At the ML-r²SCAN level, trigonal Al2Pd2YSr (P-3m1) shows a Poisson ratio (ν) of 0.36.

At the ML-r2SCAN+rVV10 level, monoclinic Ba6Sb3P (P2_1/c) shows a Poisson ratio (ν) of 0.35.